Machine-learning estimates, not calculations

When a film of P21/c SrBiO3(10-1) on F-43m InP(110) is calculated with ML-predicted r²SCAN+rVV10, the work of separation is 1.99 J/m^2.

When Ta(110) bonded to B-terminated MgB2(10−14) is calculated with ML-predicted r²SCAN+rVV10 (remark: this method has passed no lab check, and failed one on pairs that react), the work of separation is 3.42 J/m^2.

We ran ML-predicted r²SCAN+rVV10 on a film of R-3m KYS2(0001) on P4/nmm LaOF(101) and found that its work of separation is 0.37 J/m^2.

We ran ML-predicted r²SCAN+rVV10 on I4/mmm In(101) on Fm-3m Ac(111) and found that its work of separation is 1.83 J/m^2.

When a film of Immm CsS(010) on P63/mmc Li3As(10-10) is calculated with ML-predicted r²SCAN+rVV10, the work of separation is 0.35 J/m^2.

We ran ML-predicted r²SCAN+rVV10 on a film of Pm-3m YAg(111) on Fm-3m Pt(111) and found that its work of separation is 3.95 J/m^2.

We ran ML-predicted r²SCAN+rVV10 on a film of P-31m Ta2N(10-10) on Fdd2 Y3Ge5(011) and found that its work of separation is 2.98 J/m^2.

We ran ML-predicted r²SCAN+rVV10 on a film of P63/mmc K3Sb(0001) on I4/m Ba2CaWO6(101) and found that its work of separation is 1.21 J/m^2.